{"compound": "SmPtF7", "space_group": "R-3", "method": "ML-r²SCAN", "remark": "without LO-TO splitting", "highest phonon wavenumber at q = 0 (without LO–TO splitting) [1/cm]": 643}
{"compound": "AuHgSeF", "space_group": "Pm", "method": "ML-r²SCAN", "electron effective mass [m_e]": 0.44}
{"compound": "amorphous Zr₀.₈₂P₀.₁₃B₀.₀₅O₂.₀₄", "method": "ML-r2SCAN with HSE06's shift", "remark": "a learned potential made the glass; this method failed a lab check", "estimated Tauc gap energy ET [eV]": 5.19}
{"compound": "ScNbMo2", "space_group": "Fm-3m", "system": "(111) surface", "method": "ML-r²SCAN", "surface formation energy [J m⁻²]": 2.01}
{"compound": "Mg₂PdCa", "space_group": "Cmcm", "system": "(010) surface", "method": "ML-r²SCAN", "surface formation energy [J m⁻²]": 0.69}
{"compound": "RhPdMnBr₇", "space_group": "P2₁2₁2₁", "system": "(110) surface", "method": "ML-r²SCAN", "valence band maximum below the vacuum level [eV]": 6.46}
{"compound": "Ru3Mn on amorphous SiO2", "method": "ML-r²SCAN", "remark": "a learned potential made the glass; this method failed a lab check", "gate electrode EWF [eV]": 4.38}
{"compound": "RuSbS₅", "space_group": "Pbam", "method": "ML-r²SCAN", "shear elastic modulus [GPa]": 31.2}